Crystal & Symmetry & Theory & 12 component of the elastic stiffness tensor in Voigt notation [GPa] \\
\hline
Y$_4$As$_2$Te & I-42d, No. 122 & ML-r2SCAN+rVV10 & 40 \\